# Surrogate-model predictions for real and hypothetical materials (not first-principles results)

We ran ML-r²SCAN on a-SiO2/a-HfO2 (Rb oxide layer, 10.9×10¹⁴ cations cm⁻²) (remark: a learned potential made the glass; this method failed a lab check; the HfO2 is largely crystalline) and found that its V_th shift is -2.192 V. When the KTa0.5Sb0.5O3/potassium niobate interface (substrate: Ba0.5Pb0.5SnO3(001)) is calculated with an ML model of a dielectric-dependent hybrid + spin-orbit coupling (remark: this method failed a lab check), the band offset VBM(first layer) − VBM(second layer) is -0.48 eV. We ran ML-r2SCAN with hybrid band edges on the Zn0.8Ta0.2O1.3–4H-SiC interface (remark: a learned potential made the glass; this method failed a lab check) and found that its electron barrier height is -0.96 eV. When interstitial O in Na3VO3S [P21/m] is calculated with ML-HSE (remark: further charges may be stable), the trap level E_t − E_v (+/0) is 0.76 eV. When monoclinic NdNbO4 is calculated with ML-r2SCAN and HSE06, the static relative permittivity is 20.0. When La2Ga3Si2O11 [P-1] (calculated at 300 K) is calculated with ML-r²SCAN, the lattice thermal conductivity κ_l in the absence of isotopic disorder is 2.44 W/m-K. When a chromium dioxide (100) contact to K2MgH4(001) is calculated with ML-r2SCAN+rVV10 with HSE06 band edges (remark: this method failed a lab check), the electron Schottky barrier is 4.12 eV. When CaAgAs [P6_3/mmc] is calculated with ML-r²SCAN, the resistivity ρ at 300 K is 57 micro-ohm cm. When La2Pt3CuAs4 [P-31m] is calculated with ML-r²SCAN, the estimated band-gap energy is 0.00 eV. We ran ML-r²SCAN on Mg4GeS5 [I4/mmm] and found that its hole effective mass is 0.226 m_0. When the (1-20) surface of BaIn2CrF8 [P-1] is calculated with ML-r2SCAN+U, the valence band maximum below the vacuum level is 5.01 eV. When Gd3Y9Au4O4 [Pnma] is calculated with ML-r²SCAN, the G-modulus is 42.8 GPa.